Within ML-r2SCAN meta-GGA, YErNb$_5$Si$_4$B$_3$ [P4/mmm] is found to have a bulk modulus of 166 GPa.